# Predictions of a model fitted to DFT for real and hypothetical materials (not first-principles results)

Calculations on a neutral vacant yttrium site in Y12TiO20 [I23] (Y-rich) with ML-r2SCAN meta-GGA yield a ΔE_f without atomic relaxation of 15.4 eV.
Calculations on a neutral vacant manganese site in BaMn3S4 [P3_121] (Mn-rich) with ML-r2SCAN meta-GGA yield a ΔE_f without atomic relaxation of 3.05 eV.
Calculations on a neutral vacant lanthanum site in SrLa2O4 [C2/m] (La-rich) with ML-r2SCAN+rVV10 yield a ΔE_f without atomic relaxation of 14.3 eV.
Calculations on a neutral vacant calcium site in CaAl3 [P6_3/mmc] (Ca-rich) with ML-r2SCAN meta-GGA yield a ΔE_f without atomic relaxation of 2.36 eV.